ML estimates for known or invented materials (not calculations)

Ti2CCl2/monolayer α-In2Se3 (octahedral In down) contact by ML-r²SCAN+rVV10 → unrelaxed work of separation W_sep 0.24 J m⁻²
C9H24Al2N2 (P2/c) by ML-r²SCAN+rVV10 → CBM effective mass 1.06 m0
Al2GeSnSr3 (Imm2, orthorhombic) by ML-DFT (r2SCAN) → room-temperature resistivity 63 μΩ cm
CuGa2LiSr3V22 (I-4, tetragonal), (101) slab by ML-DFT (r2SCAN) → electron work function 3.21 eV
non-crystalline In56Te24Se13S7 by ML-r²SCAN+rVV10 (remark: a learned potential made the glass) → formation energy E_f -0.31 eV atom⁻¹
Co(10-10)/monolayer SnO contact by ML-r²SCAN+rVV10 → unrelaxed work of separation W_sep 1.62 J m⁻²
Ba6Sr2Zn9Cd2Ga3 (Fmmm) by ML-DFT (r2SCAN) → ωp 2.50 eV
GdSi2 on InGaP2(001) by ML-r²SCAN with HSE06 band edges (remark: this method failed a lab check; 4f levels left out) → n-type Schottky barrier height 0.73 eV